Calculated results with some random noise added

{"formula": "monoclinic hafnia", "case": "Si-N pair (Si_Hf–N_i)", "xc": "approximate HSE06", "(+2/+1) thermodynamic transition level below the conduction band edge [eV]": 3.36}